Surrogate-model predictions

Formula; Functional; Remark; Work of separation [J/m²]
cubic TiN(100) on fcc Pd(100); surrogate r²SCAN+rVV10; -; 2.8
CsCl-type SmRh(110) on monoclinic YTaO₄(001); surrogate r²SCAN+rVV10; this method failed a lab check: work of separation; 1.6